At the ML-r2SCAN level, BaTi₁₀Ag₂ (Fmmm) shows a formation energy per atom of 0.1 eV per atom.
At the ML-HSE06 level, Li₃TaSe₄ (C2/c) shows an estimated bandgap energy of 2.0 eV.
According to ML-r2SCAN, Ag2ZnSiTeSe3 (Cm) has an electronic part of the relative permittivity at the r²SCAN level of 7.8.
According to ML-r2SCAN, Zr2Te5 (P63/mmc) has a B0 of 22 GPa.
At the ML-r2SCAN level, Nd₂Zr₃N₃ (P3m1) (remark: 4f levels left out) shows an estimated bandgap energy of 0.0 eV.
At the ML model of a dielectric-dependent hybrid with spin–orbit coupling level, the junction between β-AlGaO₃ and β-Al₁.₅In₀.₂₅Ga₀.₂₅O₃ on β-Al₁.₂₅In₀.₂₅Ga₀.₅O₃(2̄01) (remark: this method failed a lab check) shows an Ec(second layer) - Ec(first layer) of 0.2 eV.
According to ML-r2SCAN+rVV10, a (100)-oriented CdMo₂O₅(SeO₃)₂ surface (P1̄) has an IP of 7.7 eV.
According to ML-r2SCAN, crystalline CuNb on top of Al₂O₃, interfacial oxygen 2 nm⁻² (remark: a learned potential made the glass; this method failed a lab check) has an effective work function of 4.2 eV.
At the ML-DD-RSH-CAM level, a Vac(Te) center in Cd₄Te₃S (P4̄m2) (remark: further charges may be stable) shows a transition level ε(0/+) measured from the VBM of 1.2 eV.
According to ML-r2SCAN+rVV10, a (001)-oriented K₂Zn₅Ga₅Pd₄Rh₄ surface (I4/mcm) has a surface energy σ of 0.2 J/m2.
According to ML-r2SCAN, Sr₅Hf₃Ti₂O₁₅ (R3m) has a formation energy per atom of -3.5 eV per atom.
According to an ML model of the study of a defect (r2SCAN+rVV10, against HSE06's band edges), a Clᵢ center in BaSc₂Te₄ (Pnma) (remark: further charges may be stable) has a defect formation enthalpy at mid-gap EF under the growth conditions most favourable to the defect of 2.1 eV.
At the ML-r2SCAN+rVV10 with HSE06 band edges level, a Vac(C) center in C₂₀H₈S₂ (P2₁/c) (at the chemical potential limit most favorable to the defect) (remark: further charges may be stable) shows a midgap formation energy of 0.7 eV.
At the ML-r2SCAN level, a (001)-oriented NdRuSi surface (P4/nmm) shows a vacuum work function of 2.4 eV.
According to ML-HSE06, BiNi₂BAs₂O₁₀ (P2₁/m) has a high-frequency dielectric constant ε∞ of 3.8.
According to ML-r2SCAN+rVV10, two-layer Nb₄Mn₂NiSe₁₂ (remark: this method failed a lab check) has a work of adhesion of 0.34 J/m2.
According to ML-r2SCAN, Hg₇P₆Br₄ (P2₁/c) has a conduction-band effective mass of 0.5 m0.
According to ML-r2SCAN, a Vac(Ge)× center in Ti₄Ge₂C₃ (P6₃/mmc) (germanium-rich environment) has a formation energy E_f of 0.9 eV.
At the ML-r2SCAN level, the (01-1) surface of K5Cu3Ti8O8(AsO4)8 (P1) shows a surface energy σ of 0.5 J/m2.
According to ML-r2SCAN, Hf₂FePdBi₂ (I4̄2d) has a mh of 1.5 m0.
According to ML-r2SCAN+rVV10 with HSE06 band edges, the Cr (110)–YVO₄ (110) interface has a Schottky barrier to the conduction band of 0.4 eV.
According to ML-r2SCAN, F vacancy in BaF2 (Fm-3m) (remark: further charges may be stable) has a transition level ε(0/+) measured from the VBM of 7.0 eV.
According to ML-r2SCAN, GaScGe₄ (Pmmm) has a rigidity modulus of 36 GPa.
According to ML-r2SCAN, BaWHfO₅F₂ (P2₁/c) has a total (electronic + ionic) dielectric constant of 18.
According to ML-r2SCAN+rVV10, a-Se-As-Ge (26 at.% As and 18 at.% Ge, balance Se) (remark: a learned potential made the glass) has a density of 4.3 g/cm^3.
At the ML-r2SCAN+rVV10 level, a (510)-oriented SrIn₂CuAu₂ surface (Cmce) shows a vacuum work function of 3.8 eV.
According to ML-r2SCAN, Au with Ta in solid solution (800 K) has a GB segregation free energy of -0.1 eV.
At the ML-r2SCAN+rVV10 level, the (311) surface of HfCrRu2 (Fm-3m) shows a surface energy σ of 2.8 J/m2.
According to ML-r2SCAN+rVV10, Cs2MgTiS4 (Cm) has a mh of 2.0 m0.
According to ML-r2SCAN+rVV10, a Vac(Sr)× center in Sr₂BiTe (Cmcm) (strontium-rich environment) has a formation energy E_f of 3.4 eV.
According to ML-DD-RSH-CAM with spin-orbit coupling, K₃MoO₃(PO₄) (Pc) has an estimated bandgap energy of 7.6 eV.
According to ML-r2SCAN+rVV10, Li₂MgSn₂Te₄ (R3̄m) (remark: without LO-TO splitting) has an ω_max(Γ) of 314 cm⁻¹.